Estimates, from a fitted model

For each compound: ML-estimated Debye temperature [kelvins]; ML-estimated highest phonon frequency [cm-1]
I4/mmm CeP2As2 293 388
I4/mcm RuSn4In 240 213
Pt0.7Rh0.3 300 209
Ho0.8La0.2 170 132
Na0.88Nb3O0.42Cl3.58 254 521
Pr2CuSe4 229 217
ErAuGa 255 203
Ni7Mg4B6 549 681